Estimates, from a fitted model

For each compound: ML-estimated volume per atom [Å³]; ML-estimated elastic modulus [GPa]; ML-estimated modulus of compression [GPa]; ML-estimated melting point [kelvin]; ML-estimated thermal conductivity [W/(m K)]
SnNbCe 25.0, 90, 77, 1800, 2.29
CoMo1.95Cr0.05S4 15.83, 140, 102, 1400, 3.48
V2CoRbHO7 13.85, 55, 43.7, 1100, 1.62
K3Rb6Tl2Fe3F20 18.05, 41, 38.5, 920, 1.14
TaAs2Pt 17.03, 160, 166, 1500, 7.0
Dy9YbGe3Cl3Br2 25.7, 80, 58, 1700, 1.10
YCsP2H2O8 13.86, 54, 39.2, 1100, 1.50
LiSr0.3Ca0.7Al3N4 11.19, 230, 138, 1900, 4.24